Learned estimates of DFT results for known or invented materials (not first-principles results).

With ML-r2SCAN with HSE06 band edges, we obtain for sulfur substituting for phosphorus (S_{P}) in BeSnAsP (I2₁2₁2₁, orthorhombic) (in the growth that favours it most) (remark: further charges may be stable) a formation energy with the Fermi level at midgap of 1.7 eV. With an ML model of the study of a defect (r2SCAN+rVV10, against HSE06's band edges), we obtain for sulfur substituting for chlorine (S_{Cl}) in CsHgCl₃ (P3₂, trigonal) (remark: further charges may be stable) a ΔHf of the defect at EF = E_VBM + Eg/2 in its most favorable growth limit of 1.3 eV. With ML-r2SCAN+rVV10 with HSE06 band edges, we obtain for zirconium substituting for indium (Zr_{In}) in InP (F4̄3m, cubic) (in the growth that favours it most) (remark: further charges may be stable) a formation energy with the Fermi level at midgap of 1.7 eV. Calculations on zinc substituting for yttrium (Zn_{Y}) in YAl₄N₅ (Pca2₁, orthorhombic) with an ML model of the study of a defect (r2SCAN+rVV10, against HSE06's band edges, with one trapped carrier's self-interaction removed) (remark: further charges may be stable) yield a ΔHf of the defect at EF = E_VBM + Eg/2 in its most favorable growth limit of -0.1 eV. With ML-r2SCAN+rVV10 with HSE06 band edges, we obtain for In vacancy in BaIn2Se4 (Fddd) (in the growth that favours it most) (remark: further charges may be stable) a formation energy with the Fermi level at midgap of 1.9 eV. With ML-r2SCAN with HSE06 band edges, we obtain for chlorine substituting for oxygen (Cl_{O}) in Lu₂ZrO₅ (Cmcm, orthorhombic) (in the growth that favours it most) (remark: further charges may be stable) a formation energy with the Fermi level at midgap of -0.1 eV. Calculations on scandium substituting for titanium (Sc_{Ti}) in NaTiCuGe₂S₄O₃ (Pm, monoclinic) (in the growth that favours it most) with ML-r2SCAN with HSE06 band edges (remark: further charges may be stable) yield a formation energy with the Fermi level at midgap of 0.8 eV. With ML-r2SCAN with HSE06 band edges, we obtain for phosphorus substituting for sulfur (P_{S}) in RuS₂ (Pa3̄, cubic) (in the growth that favours it most) (remark: further charges may be stable) a formation energy with the Fermi level at midgap of 1.1 eV.